A fitted model's guesses for possibly hypothetical materials

## Co3Fe2Si3 [P2_1/c], (011) surface
ML-r²SCAN results
E_surf: 2.1 J m-2

## Na2MgZr2Se6 [C2/m]
ML-HSE06 results
predicted band gap Eg: 1.8 eV